Neural-network predictions for materials that may not exist:

Q: What does ML-r2SCAN+rVV10 give for amorphous Ni38Sn33Zn29 oxide (remark: a learned potential made the glass)?
A: The density is 6.14 g/cm³.

Task: estimate the ML-r2SCAN+rVV10 result for a-Si0.77Zr0.23O0.8N0.8 (remark: a learned potential made the glass).
Answer: density 3.43 g/cm³

Task: estimate the ML-r2SCAN+rVV10 result for amorphous 74.2ZrO2–25.8Al2O3 (mol%) (remark: a learned potential made the glass).
Answer: density 4.71 g/cm³

Task: estimate the ML-r2SCAN+rVV10 result for amorphous 44SiO2–43ZnO–13ZrO2 (mol%) (remark: a learned potential made the glass).
Answer: density 3.89 g/cm³

Q: What does ML-r2SCAN+rVV10 give for amorphous Ta75B14La11 oxide (remark: a learned potential made the glass)?
A: The density is 6.91 g/cm³.

Task: estimate the ML-r2SCAN+rVV10 result for amorphous 67.4BaO–29SiO2–3.6Na2O (mol%) (remark: a learned potential made the glass).
Answer: density 4.87 g/cm³

Q: What does ML-r2SCAN+rVV10 give for a-B0.52Al0.48O0.529N0.647 (remark: a learned potential made the glass)?
A: The density is 2.62 g/cm³.

Q: What does ML-r2SCAN+rVV10 give for amorphous 85SnO2–15ZrO2 (mol%) (remark: a learned potential made the glass)?
A: The density is 6.38 g/cm³.